Calculated results with some random noise added

- fluorite calcium fluoride, complex formed by a substitutional O impurity at the F site and a vacant Ca site: approximate HSE06 (remark: O_F–v_Ca(-3) may not be converged; O_F–v_Ca can rearrange into a lower defect) E(2-/3-) - E_VBM 6.02 eV
- α-quartz GeO2 (P3121), Hf on Ge's site next to N on O's site: approximate HSE06 binding energy of the complex (positive if bound) for EF at midgap -0.39 eV
- C (Fd-3m), Mg on C's site next to P on C's site: approximate HSE06 binding energy of the complex (positive if bound) for EF at the CBM 1.17 eV
- wurtzite gallium nitride, Ti diffusing interstitially, charge state +2, unpaired electrons: 2: approximate r²SCAN (remark: If the spin changes on the way, to 0 unpaired electrons, the barrier in r2SCAN could be as low as 1.26 eV; If the spin changes on the way, to 0 unpaired electrons, the barrier in HSE06 could be as low as 1.52 eV) 2D migration barrier in the (0 0 1) plane 2.65 eV
- α-alumina (#167), complex formed by a substitutional C impurity at the O site and a substitutional Ti impurity at the Al site: approximate HSE06 (remark: C_O–Ti_Al(+4) may not be converged) binding energy of the complex (positive if bound) for C_O³⁺ + Ti_Al⁺ -> (C_O–Ti_Al)⁴⁺ -1.15 eV
- HfZrO4 (HZO) (#7), complex formed by a substitutional N impurity at the O site and a substitutional Ta impurity at the Hf site, atomically ordered alloy: approximate HSE06 binding energy of the complex (positive if bound) for N_O⁺ + Ta_Hf⁺ -> (N_O–Ta_Hf)²⁺ -0.15 eV
- hexagonal lanthanum oxide, complex formed by a substitutional F impurity at the O site and a substitutional Sr impurity at the La site: approximate HSE06 binding energy of the complex (positive if bound) for EF at midgap 0.17 eV
- c-silicon, complex formed by a substitutional In atom and an interstitial Ni atom: approximate HSE06 binding energy of the complex (positive if bound) for EF at the VBM 0.54 eV
- ZrSiO4 (I41/amd), H migration by the interstitial mechanism, zircon-type, charge +1: approximate r²SCAN migration barrier along [0 0 1] 0.99 eV
- rock-salt magnesium oxide, complex formed by a substitutional Na impurity at the Mg site and a vacant Mg site: approximate HSE06 binding energy of the complex (positive if bound) for EF at midgap -1.38 eV
- 3C-gallium phosphide, complex formed by a substitutional Te impurity at the P site and a vacant Ga site: approximate HSE06 (remark: v_Ga can rearrange into a lower defect) binding energy of the complex (positive if bound) for Te_P⁺ + Va_Ga³⁻ -> (Te_P–Va_Ga)²⁻ 1.62 eV
- Cu2O (Pn-3m), Cl on O's site next to Zn on Cu's site: approximate HSE06 binding energy of the complex (positive if bound) for neutral defects 1.03 eV